Q: What does ML-r2SCAN give for a (001) slab of lithium chlorate (LiClO3) (No. 115)?
A: The E_surf is 0.18 J/m^2.

Q: What does ML-r2SCAN give for the (102) PdIn surface (No. 62)?
A: The E_surf is 1.05 J/m^2.

Q: What does ML-r2SCAN give for the (100) Cu3Sc7 surface (No. 229)?
A: The E_surf is 1.37 J/m^2.

Q: What does ML-r2SCAN give for the (0001) TiYC surface (No. 166)?
A: The E_surf is 1.04 J/m^2.

Q: What does ML-r2SCAN give for the (20-1) surface of Sr8MgCu2 (C2/m)?
A: The E_surf is 0.42 J/m^2.

Task: estimate the ML-r²SCAN+rVV10 result for the (001) Li3Sb4O12 surface (No. 2).
Answer: E_surf 0.70 J/m^2

Q: What does ML-r2SCAN give for the (001) Mn5Ge3 surface (No. 140)?
A: The E_surf is 1.04 J/m^2.

Task: estimate the ML-r2SCAN result for the (061) surface of Mg8In4AgSn (Cmmm).
Answer: E_surf 0.61 J/m^2

Q: What does ML-r2SCAN give for the (011) TiTa3N6 surface (No. 26)?
A: The E_surf is 1.59 J/m^2.

Task: estimate the ML-r2SCAN result for the (100) Y2Pt6Ga surface (No. 12).
Answer: E_surf 1.48 J/m^2

Q: What does ML-r²SCAN+U give for the (110) Li3MoO4 surface (No. 121)?
A: The E_surf is 0.71 J/m^2.

Task: estimate the ML-r2SCAN result for the (100) Sr2CaP2 surface (No. 62).
Answer: E_surf 0.65 J/m^2